Surrogate-model predictions

4H-SiC in P63mc, Ga on Si's site next to I on C's site by ML-estimated DFT-HSE06 => complex binding energy for neutral pair from neutral constituents (positive means attraction) 3.61 eV
sapphire (Al2O3), Be_i–Si_O center by ML-DFT-HSE06 => complex binding energy for (Si_O-Be_i)^{••••} from Si_O^{••} + Be_i^{••} (positive means attraction) -0.59 eV
GaInO4Zn in P2/m, No. 10, Co_i–V_In center, ordered alloy by estimated DFT-HSE06 => complex binding energy for (V_In-Co_i)^{×} from V_In′′ + Co_i^{••} (positive means attraction) 4.41 eV
molybdenite (MoS2) in P6_3/mmc, No. 194, Ti_Mo–B_Mo center by surrogate DFT-HSE06 => complex binding energy for (B_Mo-Ti_Mo)′ from B_Mo′ + Ti_Mo^{×} (positive means attraction) 0.56 eV
cubic O3Y2 in Ia-3, No. 206, C_i–Ca_Y center by surrogate DFT-HSE06 => complex binding energy for (Ca_Y-C_i)′ from Ca_Y′ + C_i^{×} (positive means attraction) 0.31 eV
w-AlN, vanadium interstitial next to a Fe interstitial by estimated DFT-HSE06 => complex binding energy for neutral pair from neutral constituents (positive means attraction) 0.9 eV
wurtzite BeO in P63mc, Cl on O's site next to N on O's site by ML-DFT-HSE06 => complex binding energy for (Cl_O-N_O)^{••} from Cl_O^{•} + N_O^{•} (positive means attraction) -0.16 eV
cubic boron nitride in F4̄3m, no. 216, tin substituting for boron complexed with zinc substituting for boron by ML-predicted DFT-HSE06 => complex binding energy for Fermi energy at the valence band edge (positive means attraction) 0.06 eV
N2OSi2 in Cmc2_1, No. 36, Li_Si–Li_Si center by estimated DFT-HSE06 => complex binding energy for (Li_Si-Li_Si)^{•} from Li_Si^{×} + Li_Si^{•} (positive means attraction) 2.52 eV
diamond-cubic Ge in Fd-3m, No. 227, Te_Ge–Bi_Ge center by estimated DFT-HSE06 => complex binding energy for (Bi_Ge-Te_Ge)^{•} from Bi_Ge^{•} + Te_Ge^{••} + 2 e⁻ (positive means attraction) 0.33 eV
α-quartz SiO2 in P3221, interstitial C next to interstitial C by surrogate DFT-HSE06 => complex binding energy for Fermi energy at the conduction band edge (positive means attraction) -0.89 eV
rutile (O2Ti), H_i–Sc_Ti center by estimated DFT-HSE06 => complex binding energy for (Sc_Ti-H_i)′ from Sc_Ti′ + H_i^{×} (positive means attraction) 0.04 eV
zircon-type HfO4Si, K_i–Mn_Si center by ML-DFT-HSE06 => complex binding energy for neutral pair from neutral constituents (positive means attraction) 4.76 eV
rutile GeO2, K_i–Al_Ge center by surrogate DFT-HSE06 => complex binding energy for neutral pair from neutral constituents (positive means attraction) 4.06 eV
zinc-blende InP in F-43m, No. 216, Zn_In–Ta_In center by ML-estimated DFT-HSE06 => complex binding energy for (Ta_In-Zn_In)^{•} from Ta_In^{••} + Zn_In′ (positive means attraction) 0.59 eV
monoclinic HfO2 in P21/c, La on Hf's site next to interstitial O by ML-estimated DFT-HSE06 => complex binding energy for (La_Hf-O_i)^{•} from La_Hf′ + O_i^{••} (positive means attraction) 1.25 eV